Surrogate-model predictions

ML-estimated r²SCAN+rVV10 gives cubic Laves phase YPt₂(100) on top of pyrite-type PdAs₂(100) a work of separation of 2.42 J/m².

ML-estimated r²SCAN+rVV10 gives tetragonal FePt(101) on top of hexagonal NaO(101̄0) (remark: this method failed a lab check: work of separation) a work of separation of 1.56 J/m².

ML-estimated r²SCAN+rVV10 gives hexagonal Pm(0001) on top of cubic Si(100) (remark: this method failed a lab check: work of separation) a work of separation of 2.82 J/m².

ML-estimated r²SCAN+rVV10 predicts that I4/mcm Zr2Ni(110) on Pnma ThSe2(100) (remark: this method failed a lab check: work of separation) has a work of separation of 2.14 J/m².

ML-estimated r²SCAN+rVV10 gives cubic FeRh(110) on top of rhombohedral GaF₃(011̄2) (remark: this method failed a lab check: work of separation) a work of separation of 0.85 J/m².

ML-estimated r²SCAN+rVV10 predicts that Fm-3m Pd(110) on Pmmn Cu3Sn(100) has a work of separation of 3.26 J/m².

ML-estimated r²SCAN+rVV10 gives cubic LaMg₂(111) on top of rhombohedral AgScO₂(0001) (remark: this method failed a lab check: work of separation) a work of separation of 3.6 J/m².

ML-estimated r²SCAN+rVV10 gives orthorhombic Nb₂B₃(010) on top of emplectite BiCuS₂(001) (remark: this method failed a lab check: work of separation) a work of separation of 2.76 J/m².

ML-estimated r²SCAN+rVV10 gives I4mm BaSrTi2O6(100) [perovskite (110)] on P-4m2 Si3Ge(110) [diamond structure (100)] a work of separation of 1.38 J/m².

ML-estimated r²SCAN+rVV10 predicts that tetragonal W₂B(001) on top of rock-salt TmN(100) (remark: this method failed a lab check: work of separation) has a work of separation of 3.26 J/m².

ML-estimated r²SCAN+rVV10 predicts that P6422 TaSi2(10-10) on Pm-3m ScF3(110) (remark: this method failed a lab check: work of separation) has a work of separation of 1.06 J/m².

ML-estimated r²SCAN+rVV10 predicts that R-3m Bi2GeTe4(0001) on R-3m Ca2PI(0001) has a work of separation of 0.17 J/m².

ML-estimated r²SCAN+rVV10 gives orthorhombic IrGe(001) on top of hexagonal NiAs(101̄0) a work of separation of 1.73 J/m².

ML-estimated r²SCAN+rVV10 gives tetragonal Nb₅Se₄(100) on top of cubic LaMg₂(110) a work of separation of 1.12 J/m².

ML-estimated r²SCAN+rVV10 gives cubic Laves phase ScNi₂(100) on top of hexagonal V₂AlC(0001) a work of separation of 4.41 J/m².

ML-estimated r²SCAN+rVV10 gives hexagonal Be(101̄1) on top of orthorhombic Cr₃C₂(001) a work of separation of 4.13 J/m².

ML-estimated r²SCAN+rVV10 predicts that Fm-3m Pt(110) on Fd-3m LuRh2(110) has a work of separation of 4.44 J/m².

ML-estimated r²SCAN+rVV10 predicts that P4/mmm CoPt(101) on Fd-3m YIr2(111) has a work of separation of 3.7 J/m².

ML-estimated r²SCAN+rVV10 gives orthorhombic PtSi(100) on top of AlB2-type ThNi₂(0001) a work of separation of 4.09 J/m².

ML-estimated r²SCAN+rVV10 gives Fd-3m MgCu2(100) on I-42d CaGeN2(001) (remark: this method failed a lab check: work of separation) a work of separation of 1.89 J/m².

ML-estimated r²SCAN+rVV10 gives P6/mmm ScB2(10-11) on Fm-3m CeO2(110) (remark: this method failed a lab check: work of separation) a work of separation of 1.99 J/m².

ML-estimated r²SCAN+rVV10 gives tetragonal Ni₃P(100) on top of monoclinic Sc₂Si₂O₇(010) (remark: this method failed a lab check: work of separation) a work of separation of 1.17 J/m².

ML-estimated r²SCAN+rVV10 predicts that cubic Mo₃Ge(100) on top of NaCl-type ThGe(100) has a work of separation of 2.71 J/m².

ML-estimated r²SCAN+rVV10 gives Cmcm VB(001) on Pm-3m SrTiO3(110) (remark: this method failed a lab check: work of separation) a work of separation of 1.62 J/m².